Machine-learning estimates:

Crystal; Space group; Method; Result
Sc4IrRu3; P4/mmm; ML-DFT-r2SCAN; energy of formation including the spin-orbit interaction -0.71 eV per atom
Y2Si5; P-4m2; ML-DFT-PBEsol; density 3.97 g cm⁻³